Estimates for ideal, clean interfaces

Pm-3m ScPd3(111) on R-3 ZnSnF6(11-20) | ML-estimated r²SCAN+rVV10 (remark: this method failed a lab check: work of separation) | work of separation W_sep: 1.2 J/m^2
Fm-3m Cu(100) on P-3m1 CaI2(0001) | ML-estimated r²SCAN+rVV10 (remark: this method failed a lab check: work of separation) | work of separation W_sep: 0.3 J/m^2